Output of a DFT surrogate for materials that may not exist

We ran ML-DFT-r2SCAN on La5ZnPb3 (P63/mcm) and found that its bare Drude plasma energy is 1.9 eV.